Estimates, from a fitted model

ML-estimated enthalpy of formation [eV/at.]
In₂NTh₄: -0.80
As₃.₈Bi₀.₂Th₃: -1.4
Ni₃Mn₉Th: -0.15
Sn₇Ti₁₀U₂Mg₂: -0.41
MnPuO₃: -2.9
USe2O9: -1.5
Cs₄Tm₃Pu₅Ge₄Pd₄: -0.66
ZrThTeO₆: -3.0
SnTh₂: -0.56
P63/m AcF3: -4.4
Th₂O₃: -3.7
O₃U₂: -3.4
USiO5: -3.2
Pa3Al4: -0.34
Pu₀.₄₁Dy₀.₅₉Pd₂: -0.9
Th2Nb2O9: -3.5